Ba3Mg2ZnTe4Se2 (Imm2) by ML-r2SCAN+rVV10 and r2SCAN → hole Frohlich coupling 1.84